Machine-learning estimates, not calculations

HfO2 in P21/c, C migration by the vacancy mechanism, monoclinic, on O's site, paired with a vacancy of O, charge +2 by ML-hybrid DFT (HSE06) -> migration barrier 2.43 eV